Task: estimate the ML-HSE06 hybrid DFT result for a-Ge<sub>13</sub>Al<sub>19</sub>Se<sub>68</sub> (remark: a learned potential made the glass).
Answer: predicted band gap (tail states excluded) 2.35 eV

Q: What does ML-r2SCAN meta-GGA give for the PbSc/ZrO<sub>2</sub> interface (remark: a learned potential made the glass)?
A: The work per unit area to separate the interface without relaxation is 2.61 J/m².

Q: What does ML-r²SCAN+rVV10 give for a (110)-oriented surface of platinum scandium oxide Pt<sub>2</sub>Sc<sub>2</sub>O<sub>7</sub> (#15)?
A: The IP is 6.03 eV.

Q: What does ML-r²SCAN with hybrid band edges give for amorphous Hf0.9Si0.1O2 on 4H-SiC (remark: a learned potential made the glass; this method failed a lab check)?
A: The conduction band discontinuity (barrier for electrons) is 1.08 eV.

Q: What does ML-r2SCAN meta-GGA give for Lu3NbO7 (Pnma) (at 300 K)?
A: The phonon thermal conductivity of the isotopically pure crystal is 2.30 W m⁻¹ K⁻¹.

Task: estimate the ML-r²SCAN+rVV10 result for the rubidium silver chloride Rb<sub>4</sub>AgCl<sub>5</sub> (#79).
Answer: average electron effective mass 0.49 m0

Task: estimate the ML-r2SCAN meta-GGA result for the crystalline MoNb/Al<sub>2</sub>O<sub>3</sub> interface (remark: a learned potential made the glass).
Answer: work per unit area to separate the interface without relaxation 2.50 J/m²

Q: What does ML-r²SCAN+rVV10 give for ZrSiS/1L-HfSe<sub>2</sub>?
A: The energy per unit area to separate the interface into unrelaxed slabs is 0.27 J/m².

Task: estimate the ML-r2SCAN meta-GGA result for tungsten containing dissolved scandium at 400 kelvin.
Answer: free energy change per solute atom on segregation from the bulk to grain boundaries -0.82 eV

Task: estimate the ML-HSE06 + spin-orbit coupling result for the interface of SiGe (Ge fraction 0.46875) with GaPSb (Sb fraction 0.3125) (substrate: Si<sub>0.5</sub>Ge<sub>0.5</sub>(001)) (remark: this method failed a lab check).
Answer: barrier height for electrons going from Si<sub>0.53125</sub>Ge<sub>0.46875</sub> to GaP<sub>0.6875</sub>Sb<sub>0.3125</sub> 0.36 eV

Task: estimate the ML-r2SCAN meta-GGA result for Y3Zr3Sc6IrRh27 (P-4m2).
Answer: G-modulus 90 GPa

Q: What does ML-r²SCAN+rVV10 give for the francium potassium lutetium iodide Fr<sub>2</sub>KLuI<sub>6</sub> (#225)?
A: The average electron effective mass is 1.03 m0.

Task: estimate the ML-r²SCAN+rVV10 result for the manganese zirconium telluride MnZrTe<sub>2</sub> (#99).
Answer: formation energy -0.68 eV atom⁻¹

Task: estimate the ML-r2SCAN meta-GGA result for an YGa<sub>2</sub> contact on CdSe (10-10).
Answer: interfacial energy -0.45 J/m²

Task: estimate the ML-r²SCAN with HSE06's shift result for amorphous Ge42Se55Nb3 (remark: a learned potential made the glass; this method failed a lab check).
Answer: predicted Tauc bandgap E<sub>g</sub> 1.15 eV

Q: What does ML-r²SCAN+rVV10 give for Ca<sub>9</sub>Be<sub>2</sub>Pb<sub>3</sub>Se<sub>11</sub>S<sub>3</sub> (#221)?
A: The G-modulus is 33.5 GPa.

Task: estimate the ML-r²SCAN with HSE06's shift result for a-Ga<sub>21</sub>Ge<sub>17</sub>Te<sub>62</sub> (remark: a learned potential made the glass; this method failed a lab check).
Answer: predicted Tauc bandgap E<sub>g</sub> 0.68 eV

Q: What does ML-r2SCAN meta-GGA give for the scandium gallium oxide ScGaO (#139)?
A: The formation energy is -2.21 eV atom⁻¹.

Task: estimate the ML-r2SCAN meta-GGA result for ScNbMo14 (Cmmm).
Answer: G-modulus 111 GPa

Q: What does ML-r2SCAN meta-GGA give for intermetallic Li<sub>3</sub>Cu<sub>13</sub> (#229)?
A: The Drude plasma frequency is 7.34 eV.

Q: What does ML-r2SCAN meta-GGA give for the (001) surface of Ag2ScAlO4 (P2/m)?
A: The IP is 4.38 eV.

Q: What does ML-r²SCAN with HSE06 band edges give for a Mg<sub>Na</sub> center in sodium silver oxide Na<sub>3</sub>AgO<sub>2</sub> (#72) (remark: further charges may be stable)?
A: The charge-state transition level (+1/0) referenced to the VBM is 2.03 eV.

Task: estimate the ML-r²SCAN+rVV10 result for a (01-15)-oriented surface of mercury tin arsenide HgSn<sub>2</sub>As<sub>2</sub> (#166).
Answer: work function 4.44 eV

Q: What does ML-r2SCAN meta-GGA give for the CeMg<sub>3</sub>PN<sub>5</sub> (014) surface (#11) (from the bulk band edges)?
A: The IP is 4.11 eV.